Predictions of a model fitted to DFT:

With ML-r2SCAN, we obtain for Mg4NiAg3 in P4/mmm, #123 a shear modulus of 32.3 GPa.